Predictions of a model fitted to DFT for materials that may not exist (not simulated directly):

[ML-HSE06 with spin–orbit coupling] interface of In0.6875Al0.3125As0.6875P0.3125 with InP (substrate: In0.8125Ga0.1875P(110)) (remark: this method failed a lab check): band offset CBM(InP) − CBM(In0.6875Al0.3125As0.6875P0.3125) = -0.12 eV
[ML-r²SCAN+rVV10] amorphous Mo52Ti24Ta24 oxide (remark: a learned potential made the glass): formation energy = -2.68 eV atom⁻¹
[ML-r2SCAN] GaBAsPd8 (C2/m): formation energy from the elements = -0.35 eV atom⁻¹
[ML-DD-RSH-CAM] Rb3ZrS3 (C2/m), S vacancy (remark: further charges may be stable): charge-state transition level (0/+) referenced to the VBM = 1.22 eV
[ML-r²SCAN with HSE06 band edges] HfNi2Si2/AlGaAs2 (001) interface (remark: this method failed a lab check): n-type SBH = 0.99 eV
[ML-r2SCAN] Ta4AlSi (P-6m2): shear modulus μ = 99 GPa
[ML-r²SCAN+rVV10 with HSE06 band edges] IrO2 (110)–single-layer WS2 interface (remark: this method failed a lab check): n-type SBH = 1.56 eV
[ML-r2SCAN] La6Ce3N10 (C2/m), (20-1) surface: ionization potential (IP) = 3.23 eV
[ML-r²SCAN+rVV10] TlSrSbI6 (P312): electron effective mass = 0.59 mₑ
[ML-r²SCAN+rVV10 with HSE06 band edges] MgWO4 (010) covered by Au (111): n-type SBH = 1.75 eV
[ML-r2SCAN] amorphous Si47Ti45Sr8 oxide (remark: a learned potential made the glass): formation energy = -2.99 eV atom⁻¹
[ML-r2SCAN] Y2Cr3B6 (Cmmm): Drude plasma energy ħΩ_p = 1.97 eV
[ML-r2SCAN] CoNbBSe glass (atomic ratio Co:Nb:B:Se = 65:14:3:18) (remark: a learned potential made the glass; the modulus is about 15% above a fully relaxed glass's): modulus of elasticity in tension = 113 GPa
[ML-r²SCAN+rVV10] PbWO4 (001) covered by Rh (111) (remark: this method failed a lab check): interface separation energy = 0.98 J/m²
[ML-r²SCAN+rVV10] Ti15.3Ga11.2Ta7.5O66 glass (remark: a learned potential made the glass): density (d) = 5.33 g cm⁻³
[ML-r2SCAN] Zr2Si/Ga2AsP (110) interface: interfacial energy γ = 0.33 J/m²